Surrogate-model predictions

polar orthorhombic HfO2 (space group Pca21), first-neighbour pair formed by In at a site normally held by Hf and the Si-on-Hf substitution by estimated HSE06 (remark: shallow levels aren't counted) -> (0/-1) level measured from the valence band maximum 1.12 eV